Values estimated by a neural network for materials that may not exist (not first-principles results).

Within ML-r2SCAN+rVV10 with HSE06 band edges, a germanium-on-indium antisite in GeInNaS4 (space group I-4) (Δμ at the growth limit of lowest defect ΔHf) (remark: further charges may be stable) is found to have an E_form (EF at midgap) of 0.34 eV.

Aluminum incorporated on the zinc sublattice in CuInS5Zn3 (space group P1) (Δμ at the growth limit of lowest defect ΔHf) was studied in ML-r2SCAN with HSE06 band edges (remark: further charges may be stable), where its E_form (EF at midgap) equals 0.10 eV.

The hydrogen interstitial in GaNd4S12SbSc2 (space group R32) (Δμ at the growth limit of lowest defect ΔHf) was studied in ML-r2SCAN+rVV10 with HSE06 band edges (remark: further charges may be stable), where its E_form (EF at midgap) equals 1.34 eV.

A zirconium-on-magnesium antisite in MgP2Zr (space group I-42d) (Δμ at the growth limit of lowest defect ΔHf) was studied in ML-r2SCAN with HSE06 band edges (remark: further charges may be stable), where its E_form (EF at midgap) equals 1.08 eV.

Within ML-r2SCAN with HSE06 band edges, nickel incorporated on the silicon sublattice in Al2O5Si (space group Pnma) (Δμ at the growth limit of lowest defect ΔHf) (remark: further charges may be stable) is found to have an E_form (EF at midgap) of 2.12 eV.

Within ML-r2SCAN with HSE06 band edges, fluorine incorporated on the oxygen sublattice in O6SnTi2 (space group P2_1/c) (Δμ at the growth limit of lowest defect ΔHf) (remark: further charges may be stable) is found to have an E_form (EF at midgap) of -0.99 eV.

O vacancy in K2Mg6Ge4O15 (space group P2/c) (in the growth that favours it most) was studied in ML-r2SCAN with HSE06 band edges (remark: further charges may be stable), where its E_form (EF at midgap) equals 0.90 eV.

Nickel incorporated on the magnesium sublattice in AgGaMg2Te4 (space group I-42m) (Δμ at the growth limit of lowest defect ΔHf) was studied in ML-r2SCAN+rVV10 with HSE06 band edges (remark: further charges may be stable), where its E_form (EF at midgap) equals 0.76 eV.

Interstitial H in CaTe (space group P63mc) was studied in an ML model of the study of a defect (r2SCAN, against HSE06's band edges) (remark: further charges may be stable), where its E_form (mid-gap Fermi level, growth conditions favoring the defect) equals 1.76 eV.

A mercury-site vacancy in Cs2HgPb (space group Cmcm) (Δμ at the growth limit of lowest defect ΔHf) was studied in ML-r2SCAN with HSE06 band edges (remark: further charges may be stable), where its E_form (EF at midgap) equals 0.54 eV.

Interstitial H in Bi4As2S3 (space group P-3m1) was studied in an ML model of the study of a defect (r2SCAN+rVV10, against HSE06's band edges) (remark: further charges may be stable), where its E_form (mid-gap Fermi level, growth conditions favoring the defect) equals 0.52 eV.

Within ML-r2SCAN with HSE06 band edges, fluorine incorporated on the oxygen sublattice in CaMgO6Zr2 (space group R-3) (Δμ at the growth limit of lowest defect ΔHf) (remark: further charges may be stable) is found to have an E_form (EF at midgap) of -0.91 eV.

The silicon interstitial in Zn2SnO4 (zinc orthostannate) (space group Imma) was studied in an ML model of the study of a defect (r2SCAN, against HSE06's band edges) (remark: further charges may be stable), where its E_form (mid-gap Fermi level, growth conditions favoring the defect) equals 0.43 eV.

Zirconium incorporated on the yttrium sublattice in Y2Ge2O7 (yttrium pyrogermanate) (space group Fd-3m) (Δμ at the growth limit of lowest defect ΔHf) was studied in ML-r2SCAN with HSE06 band edges (remark: further charges may be stable), where its E_form (EF at midgap) equals -0.19 eV.

Within an ML model of the study of a defect (r2SCAN, against HSE06's band edges, with one trapped carrier's self-interaction removed), a lutetium-on-vanadium antisite in LuVO4 (lutetium orthovanadate) (space group P2/c) (remark: further charges may be stable) is found to have an E_form (mid-gap Fermi level, growth conditions favoring the defect) of 3.04 eV.

Within an ML model of the study of a defect (r2SCAN+rVV10, against HSE06's band edges, with one trapped carrier's self-interaction removed), Al on Mg's site in MgCdTe2 (space group P-4m2) (remark: further charges may be stable) is found to have an E_form (mid-gap Fermi level, growth conditions favoring the defect) of -0.07 eV.

Within ML-r2SCAN+rVV10 with HSE06 band edges, a sulfur-site vacancy in S6TeZr2 (space group C2/m) (Δμ at the growth limit of lowest defect ΔHf) (remark: further charges may be stable) is found to have an E_form (EF at midgap) of 1.15 eV.

Interstitial Te in Sc3InTe6 (space group R3) (in the growth that favours it most) was studied in ML-r2SCAN+rVV10 with HSE06 band edges (remark: further charges may be stable), where its E_form (EF at midgap) equals 1.58 eV.

Within ML-r2SCAN with HSE06 band edges, interstitial H in Sr3Ga2O6 (space group I4/mmm) (in the growth that favours it most) (remark: further charges may be stable) is found to have an E_form (EF at midgap) of 0.48 eV.

Tungsten incorporated on the titanium sublattice in Ba2S4Ti (space group P2_1/m) (Δμ at the growth limit of lowest defect ΔHf) was studied in ML-r2SCAN+rVV10 with HSE06 band edges (remark: further charges may be stable), where its E_form (EF at midgap) equals 0.54 eV.

Te on P's site in Ba2CaAl2P4 (space group C2/m) (in the growth that favours it most) was studied in ML-r2SCAN+rVV10 with HSE06 band edges (remark: further charges may be stable), where its E_form (EF at midgap) equals 0.59 eV.

Within ML-r2SCAN with HSE06 band edges, Li on Zn's site in MgZn7Se8 (space group F-43m) (in the growth that favours it most) (remark: further charges may be stable) is found to have an E_form (EF at midgap) of -0.01 eV.

The hydrogen interstitial in BaCO3 (barium carbonate) (space group Pnma) (Δμ at the growth limit of lowest defect ΔHf) was studied in ML-r2SCAN with HSE06 band edges (remark: further charges may be stable), where its E_form (EF at midgap) equals 1.73 eV.

Within ML-r2SCAN with HSE06 band edges, nickel incorporated on the boron sublattice in B2MgO5Sr (space group P2_1/c) (Δμ at the growth limit of lowest defect ΔHf) (remark: further charges may be stable) is found to have an E_form (EF at midgap) of 1.53 eV.

Oxygen incorporated on the arsenic sublattice in As4Ca3Ge2 (space group P2_1/c) (Δμ at the growth limit of lowest defect ΔHf) was studied in ML-r2SCAN with HSE06 band edges (remark: further charges may be stable), where its E_form (EF at midgap) equals 1.79 eV.

Within an ML model of the study of a defect (r2SCAN, against HSE06's band edges), Ga on S's site in MgS (space group Fm-3m) (remark: further charges may be stable) is found to have an E_form (mid-gap Fermi level, growth conditions favoring the defect) of 2.79 eV.

Within an ML model of the study of a defect (r2SCAN, against HSE06's band edges, with one trapped carrier's self-interaction removed), tungsten incorporated on the bismuth sublattice in BiILa4O4 (space group Cmmm) (remark: further charges may be stable) is found to have an E_form (mid-gap Fermi level, growth conditions favoring the defect) of 2.58 eV.

Be vacancy in Be4ZnS5 (space group I-4m2) (in the growth that favours it most) was studied in ML-r2SCAN with HSE06 band edges (remark: further charges may be stable), where its E_form (EF at midgap) equals 0.81 eV.

The hydrogen interstitial in Ca2SiO4 (dicalcium silicate) (space group I4/mmm) was studied in an ML model of the study of a defect (r2SCAN, against HSE06's band edges) (remark: further charges may be stable), where its E_form (mid-gap Fermi level, growth conditions favoring the defect) equals 2.15 eV.

P on As's site in Ga2AsP (space group P-4m2) (in the growth that favours it most) was studied in ML-r2SCAN with HSE06 band edges (remark: further charges may be stable), where its E_form (EF at midgap) equals -0.01 eV.

Within ML-r2SCAN with HSE06 band edges, a native oxygen interstitial in GeO3Se (space group Pnma) (Δμ at the growth limit of lowest defect ΔHf) (remark: further charges may be stable) is found to have an E_form (EF at midgap) of 1.70 eV.

A phosphorus-on-selenium antisite in CdGa4P4Se (space group R3m) (Δμ at the growth limit of lowest defect ΔHf) was studied in ML-r2SCAN+rVV10 with HSE06 band edges (remark: further charges may be stable), where its E_form (EF at midgap) equals 0.05 eV.